calcium monophosphide in I4_1md; ML-HSE; ion-clamped dielectric constant 7.85
C10H10N6O in C2/c; ML-HSE; ion-clamped dielectric constant 2.86
Ca6MnO7 in R-3; ML-HSE; static εr 17.1
ZnRa2TeO6 (111) surface in Fm-3m; ML-GGA-PBEsol; ionization potential 4.59 eV
Cd2MgS3 (100) surface in Imm2; ML-r2SCAN+rVV10; γ_surf 0.64 J/m^2
Ga2Zr6C (10-2) surface in P2_1/c; ML-r²SCAN; work function Φ 3.75 eV
Sr2ZnSc2O6 in C2/m; ML-r²SCAN; static εr 23.5
Ca2ZrO4 in P21/c, (10-1) surface, from the bulk band edges; ML-r²SCAN; ionization potential 5.47 eV